These calculated values have been blurred a little, so none is exact

{"formula": "monoclinic ZrO2", "sg": "P21/c", "case": "Ta_Zr-O_i complex", "xc": "approximate HSE06", "remark": "Ta_Zr–O_i(+1) is lower with its parts further apart", "energy of the +2/+1 transition above the valence band top [eV]": 1.53}
{"formula": "wurtzite ZnO", "case": "vacant Zn site immediately neighbouring a vacancy on the O sublattice", "xc": "approximate HSE06", "remark": "at or just beyond a band edge in HSE06", "ε(0/-2) − E_V [eV]": 3.12}
{"formula": "monoclinic HfO2", "sg": "P21/c", "case": "nearest-neighbor pair of an extra, interstitial hydrogen atom and strontium in place of one hafnium atom", "xc": "approximate HSE06", "remark": "the host may rearrange around Sr_Hf–H_i(+1)", "+1/-1 charge-state transition energy above the VBM [eV]": 0.73}
{"formula": "α-quartz SiO2", "case": "As on Si's site next to Hf on Si's site", "xc": "approximate HSE06", "remark": "As_Si–Hf_Si(-1) has rearranged away from the named sites; the host may rearrange around As_Si–Hf_Si(-1)", "transition level above valence band (+1/-1) [eV]": 3.79}